Rough figures, taken from calculations and perturbed at random

approximate HSE06 predicts that the Zr_Hf-Sc_Hf complex in ferroelectric orthorhombic HfO2 has an E(−1/0) - E_VBM of 0.34 eV.